{"compound": "Sc6Ag8BSb3Se9", "space_group": "R-3m", "method": "ML-r²SCAN", "bulk modulus [GPa]": 69}
{"compound": "V2Cr8Co3Ag2Ru", "space_group": "R-3m", "method": "ML-r2SCAN+U", "bulk modulus [GPa]": 130}
{"compound": "TlRh3(BS3)4", "space_group": "P2/c", "method": "ML-r2SCAN+rVV10", "bulk modulus [GPa]": 49.3}
{"compound": "RbSi6MoN10", "space_group": "P4/mmm", "method": "ML-r2SCAN+rVV10", "bulk modulus [GPa]": 133}